Surrogate-model predictions

Crystal, System, Method, Remark, +1/0 transition level relative to the CBM (downward) [eV]
sapphire (Al2O3), first-neighbour pair formed by an interstitial Al atom and an empty O lattice site, estimated HSE06, shallow levels aren't counted, 1.2